ML-r2SCAN predicts that orthorhombic YAg5Nb6 (No. 65) has a real dielectric function ε1(633 nm) of -5.9.

ML-r2SCAN predicts that orthorhombic Li2AsTe2S (No. 36) has a real dielectric function ε1(633 nm) of 3.7.

ML-r2SCAN predicts that rhombohedral La4Ga2In (No. 166) has a real dielectric function ε1(633 nm) of -2.1.

ML-r2SCAN gives tetragonal Hf3Mg7Ti8In8Rh7 (No. 136) a real dielectric function ε1(633 nm) of 0.6.

ML-r2SCAN gives monoclinic Zn6Cu3PtRh4W2 (No. 8) a real dielectric function ε1(633 nm) of 0.9.

ML-r2SCAN predicts that orthorhombic NiAsIn (No. 31) has a real dielectric function ε1(633 nm) of 3.3.

ML-r2SCAN predicts that orthorhombic ScZnSi2Ni2Pt2 (No. 38) has a real dielectric function ε1(633 nm) of 1.8.

ML-r2SCAN gives rhombohedral Y3Pt8Ga (No. 160) a real dielectric function ε1(633 nm) of 8.1.

ML-r2SCAN gives Y8GaCu11RuAu2 (R32) a real dielectric function ε1(633 nm) of -4.3.

ML-r2SCAN predicts that tetragonal TiRhIrGe (No. 119) has a real dielectric function ε1(633 nm) of 17.1.

ML-r2SCAN gives orthorhombic SrLaPt2As2 (No. 44) a real dielectric function ε1(633 nm) of 3.0.

ML-r2SCAN predicts that monoclinic Sr3CuZn3 (No. 12) has a real dielectric function ε1(633 nm) of -9.7.

ML-r²SCAN+rVV10 predicts that monoclinic Ba8SrTe3SeI3 (No. 12) has a real dielectric function ε1(633 nm) of 1.7.

ML-r2SCAN predicts that cubic ScCrNi4 (No. 216) has a real dielectric function ε1(633 nm) of -10.9.

ML-r²SCAN+rVV10 gives monoclinic La2SnCo6 (No. 12) a real dielectric function ε1(633 nm) of -0.4.

ML-r2SCAN gives cubic ordered Hf0.5Ti0.5Ta (No. 216) a real dielectric function ε1(633 nm) of -4.4.

ML-r2SCAN predicts that ErZnSn2 (P4/nmm) has a real dielectric function ε1(633 nm) of 5.8.

ML-r2SCAN gives monoclinic Pd8AgSe2 (No. 8) a real dielectric function ε1(633 nm) of -5.0.

ML-r2SCAN predicts that BaAuIn2Zr (I4mm) has a real dielectric function ε1(633 nm) of -0.8.

ML-r2SCAN predicts that orthorhombic Cu6AgIn5 (No. 65) has a real dielectric function ε1(633 nm) of -20.0.

ML-r2SCAN gives triclinic Ba8Y4Sb8S (No. 2) a real dielectric function ε1(633 nm) of 10.0.

ML-r2SCAN gives tetragonal V4MoRu (No. 123) a real dielectric function ε1(633 nm) of 1.6.

ML-r2SCAN predicts that monoclinic ScAu3Si2 (No. 12) has a real dielectric function ε1(633 nm) of 0.7.

ML-r2SCAN predicts that monoclinic LaCo2In7 (No. 12) has a real dielectric function ε1(633 nm) of -0.9.

ML-r2SCAN gives cubic HfVCo4 (No. 216) a real dielectric function ε1(633 nm) of -4.7.

ML-r2SCAN predicts that tetragonal NiRu5 (No. 123) has a real dielectric function ε1(633 nm) of -23.0.

ML-r2SCAN predicts that tetragonal ScRh3P (No. 107) has a real dielectric function ε1(633 nm) of 0.0.

ML-r2SCAN predicts that hexagonal NiPdP (No. 189) has a real dielectric function ε1(633 nm) of 1.0.

ML-r2SCAN predicts that tetragonal TbMgNpInPd8 (No. 139) has a real dielectric function ε1(633 nm) of 2.0.

ML-r2SCAN gives triclinic V6NiRu5 (No. 1) a real dielectric function ε1(633 nm) of 10.0.

ML-r2SCAN gives monoclinic NiZn2Al (No. 11) a real dielectric function ε1(633 nm) of -0.1.

ML-r2SCAN gives WFe3Al2 (P4/mmm) a real dielectric function ε1(633 nm) of 2.0.